Estimates for ideal, clean interfaces

| formula | theory | remark | work of separation per unit area [J/m2] |
|---|---|---|---|
| cubic TiW(110) [bcc (110)] on a tetragonal zinc silicon arsenide (110) substrate | ML-r2SCAN+rVV10 | this method failed a lab check: work of separation | 2.9 |
| Pnma LaGaO3(100) on P-4m2 AlInP2(100) [zincblende (110)] | ML-r2SCAN+rVV10 | - | 2 |
| tetragonal PaAs2(001) on a hexagonal Nb2AlC(0001) substrate | ML-r2SCAN+rVV10 | - | 3.3 |
| P4/mmm CoPt(101) on P63/mmc Ti2AlC(0001) | ML-r2SCAN+rVV10 | - | 5.2 |
| cubic PtSn2(111) on a bct indium(110) substrate | ML-r2SCAN+rVV10 | - | 1.1 |
| orthorhombic Hf3AlN(021) on a cubic ScPt3(110) substrate | ML-r2SCAN+rVV10 | - | 5.2 |
| monoclinic molybdenum ditelluride (001) on a monoclinic tantalum triselenide (001) substrate | ML-r2SCAN+rVV10 | - | 0.3 |
| trigonal hafnium ditelluride (0001) on an orthorhombic Ba2ZnSb2(110) substrate | ML-r2SCAN+rVV10 | this method failed a lab check: work of separation | 0.5 |
| monoclinic Pt3Si(10-1) on a hexagonal Nb4AlC3(0001) substrate | ML-r2SCAN+rVV10 | - | 4.5 |
| P-62m Pt2Ge(11-21) on Pm-3m ScPt3(111) | ML-r2SCAN+rVV10 | - | 3.3 |
| trigonal zirconium ditelluride (0001) on a tetragonal InPS4(100) substrate | ML-r2SCAN+rVV10 | this method failed a lab check: work of separation | 0.2 |
| face-centered cubic palladium(110) on a cubic trivanadium silicide (110) substrate | ML-r2SCAN+rVV10 | - | 5.9 |